* GdB4P6Os3N (211) surface (space group Pbam, #55): ML-r2SCAN energy of adsorption of CH3 (r²SCAN meta-GGA) -0.26 eV
* RbTl2InBr4 (space group C2/c, #15): ML-r2SCAN+rVV10 effective mass of a hole (m*h) 0.74 m0